cubic InP(110)/cubic SnTe(111) interface | ML-r2SCAN+rVV10 (remark: this method failed a lab check) | ideal work of separation (W_sep): 0.53 J m-2